Ni3Nb/a-Al2O3 gate stack by ML-r²SCAN (remark: a learned potential made the glass; this method failed a lab check) → gate electrode EWF 4.26 eV
crystalline MoNi/a-HfO2 gate stack by ML-r²SCAN (remark: a learned potential made the glass; this method failed a lab check) → gate electrode EWF 4.24 eV
Mn3Pd/a-Al2O3 gate stack by ML-r²SCAN (remark: a learned potential made the glass; this method failed a lab check) → gate electrode EWF 4.46 eV
Mg3Si/a-Al2O3 gate stack by ML-r²SCAN (remark: a learned potential made the glass; this method failed a lab check) → gate electrode EWF 3.31 eV
crystalline Rh/a-Al2O3 gate stack, interfacial oxygen 2 nm⁻² by ML-r²SCAN (remark: a learned potential made the glass; this method failed a lab check) → gate electrode EWF 5.45 eV
NbTc/a-ZrO2 gate stack, interfacial oxygen 2 nm⁻² by ML-r²SCAN (remark: a learned potential made the glass; this method failed a lab check) → gate electrode EWF 3.99 eV
PbTa/a-HfSiO4 gate stack by ML-r²SCAN (remark: a learned potential made the glass; this method failed a lab check) → gate electrode EWF 4.41 eV
largely disordered MoTl/a-Al2O3 gate stack, interfacial oxygen 4.5 nm⁻² by ML-r²SCAN (remark: a learned potential made the glass; this method failed a lab check) → gate electrode EWF 4.68 eV
crystalline HfN/a-HfO2 gate stack by ML-r²SCAN (remark: a learned potential made the glass; this method failed a lab check) → gate electrode EWF 3.55 eV
crystalline VAlN2/a-HfSiO4 gate stack, interfacial oxygen 7 nm⁻² by ML-r²SCAN (remark: a learned potential made the glass; this method failed a lab check) → gate electrode EWF 5.41 eV
Y3Ir/a-ZrO2 gate stack by ML-r²SCAN (remark: a learned potential made the glass; this method failed a lab check) → gate electrode EWF 3.56 eV
HfSn on amorphous Al2O3 by ML-r²SCAN (remark: a learned potential made the glass; this method failed a lab check) → gate electrode EWF 3.98 eV
largely disordered ScTc/a-HfSiO4 gate stack by ML-r²SCAN (remark: a learned potential made the glass; this method failed a lab check) → gate electrode EWF 3.76 eV
V/a-SiO2 gate stack by ML-r²SCAN (remark: a learned potential made the glass; this method failed a lab check) → gate electrode EWF 3.92 eV
BaAu/a-SiO2 gate stack by ML-r²SCAN (remark: a learned potential made the glass; this method failed a lab check) → gate electrode EWF 2.86 eV
crystalline HfNbC2 on amorphous Al2O3 with 4.5 O/nm² between them by ML-r²SCAN (remark: a learned potential made the glass; this method failed a lab check) → gate electrode EWF 3.82 eV
Au3La on amorphous SiO2 by ML-r²SCAN (remark: a learned potential made the glass; this method failed a lab check) → gate electrode EWF 3.52 eV
Sr on amorphous HfSiO4 with 2 O/nm² between them by ML-r²SCAN (remark: a learned potential made the glass; this method failed a lab check) → gate electrode EWF 3.67 eV
crystalline Ru3Ti/a-Al2O3 gate stack by ML-r²SCAN (remark: a learned potential made the glass; this method failed a lab check) → gate electrode EWF 4.49 eV
MnW/a-ZrO2 gate stack by ML-r²SCAN (remark: a learned potential made the glass; this method failed a lab check) → gate electrode EWF 4.11 eV
PtHf/a-HfSiO4 gate stack by ML-r²SCAN (remark: a learned potential made the glass; this method failed a lab check) → gate electrode EWF 4.07 eV
RuBe/a-HfO2 gate stack by ML-r²SCAN (remark: a learned potential made the glass; this method failed a lab check) → gate electrode EWF 4.10 eV
crystalline HfTiC2 on amorphous Al2O3 with 4.5 O/nm² between them by ML-r²SCAN (remark: a learned potential made the glass; this method failed a lab check) → gate electrode EWF 3.65 eV
Mo3Pt/a-HfO2 gate stack by ML-r²SCAN (remark: a learned potential made the glass; this method failed a lab check) → gate electrode EWF 4.03 eV